ML-r2SCAN+rVV10 gives a-Zr0.52Al0.34Hf0.14O1.83 (remark: a learned potential made the glass) a mass density (ρ) of 5.5 g/cm^3.
ML-r2SCAN+rVV10 predicts that a-Nb0.56Sb0.44 (remark: a learned potential made the glass) has a mass density (ρ) of 7.6 g/cm^3.
ML-r2SCAN+rVV10 gives amorphous Si34Ga15Te51 (remark: a learned potential made the glass) a mass density (ρ) of 4.5 g/cm^3.
ML-r2SCAN+rVV10 predicts that a-Ta0.67Si0.18La0.15O2.26 (remark: a learned potential made the glass) has a mass density (ρ) of 6.6 g/cm^3.
ML-r2SCAN+rVV10 predicts that a-B0.45Zn0.28Si0.27O1.5 (remark: a learned potential made the glass) has a mass density (ρ) of 2.9 g/cm^3.
ML-r2SCAN meta-GGA gives Mn0.67Co0.21Al0.12 metallic glass (remark: a learned potential made the glass) a mass density (ρ) of 6.1 g/cm^3.
ML-r2SCAN+rVV10 gives amorphous Ge44Te35Si21 (remark: a learned potential made the glass) a mass density (ρ) of 4.9 g/cm^3.
ML-r2SCAN+rVV10 gives amorphous silicon barium yttrium oxynitride (Ba/(Si+Ba+Y) = 0.21, Y/(Si+Ba+Y) = 0.06, N/(N+O) = 0.71) (remark: a learned potential made the glass) a mass density (ρ) of 3.8 g/cm^3.
ML-r2SCAN+rVV10 gives a-Se-Nb (10 at.% Nb, balance Se) (remark: a learned potential made the glass) a mass density (ρ) of 4.3 g/cm^3.
ML-r2SCAN+rVV10 predicts that amorphous As52Ge20Se28 (remark: a learned potential made the glass) has a mass density (ρ) of 4.7 g/cm^3.
ML-r2SCAN+rVV10 predicts that amorphous bismuth magnesium oxynitride (Mg/(Bi+Mg) = 0.14, N/(N+O) = 0.44) (remark: a learned potential made the glass) has a mass density (ρ) of 7.6 g/cm^3.
ML-r2SCAN+rVV10 predicts that amorphous Si95Fe5 oxynitride with 13% N (remark: a learned potential made the glass) has a mass density (ρ) of 2.4 g/cm^3.
ML-r2SCAN+rVV10 gives amorphous aluminum silicon oxynitride (Si/(Al+Si) = 0.44, N/(N+O) = 0.4) (remark: a learned potential made the glass) a mass density (ρ) of 3.0 g/cm^3.
ML-r2SCAN+rVV10 predicts that a-Y0.59Zr0.22Hf0.19O1.7 (remark: a learned potential made the glass) has a mass density (ρ) of 6.1 g/cm^3.
ML-r2SCAN meta-GGA gives Ni0.53B0.3Ta0.17 metallic glass (remark: a learned potential made the glass) a mass density (ρ) of 10.5 g/cm^3.
ML-r2SCAN+rVV10 predicts that a-Hf0.59Ga0.29Ge0.07Ti0.05O1.86 (remark: a learned potential made the glass) has a mass density (ρ) of 7.8 g/cm^3.